ZnAl2SiAs4 [I-42m] / ML-r²SCAN+rVV10, quasi-harmonic to first order / average linear CTE at 300 K (r2SCAN): 5.1 ×10⁻⁶ K⁻¹
La2Ir3PdSn4 [P-4m2] / ML-r2SCAN / B0: 127 GPa
a-HfO2 with a crystalline Hf3TiN4 overlayer, with 2 interfacial O atoms per nm² / ML-r2SCAN (remark: a learned potential made the glass) / work of separation W_sep without relaxation: 4.36 J/m2
Ba2CoCuGa [P2_1/m] / ML-r2SCAN / plasma frequency: 1.86 eV